Typical ML-estimated band gap of Cs$_{0.15}$K$_{0.85}$Cl: 8.9 electron-volts
As for Al$_{2}$Mn$_{3}$Te$_{6}$, its ML-estimated thermal conductivity is 2.01 W/(m K).